Rough figures, taken from calculations and perturbed at random.

The approximate HSE06 with spin–orbit coupling functional places the segregation energy from the bulk for sample 9 of the contact of amorphous Ti0.50(Si,Ge)0.50 on Si0.5Ge0.5 with Ge replaced by Al at plane 5, site 3 (3 Ge and 1 Si neighbours) at -0.32 eV.
For the O-for-As or O-for-P substitution at the heterointerface of In0.5Ga0.5P on (001)-oriented GaAs (1.56×10¹⁴ atoms/cm²), the segregation energy (from the interior of GaAs) expected from approximate r2SCAN is about -0.56 eV.
In the approximate r²SCAN+rVV10 with HSE06 band edges description of a vertical MoSeS/SnSe2 heterostructure of monolayers, the electron barrier from the lower sheet into the upper is about 0.77 eV.
Modelling the Hf–Mg complex (Hf_Al–Mg_Al) in wurtzite AlN (P6_3mc) with approximate HSE06, one finds that the transition level above valence band (0/-1) is 5.06 eV.
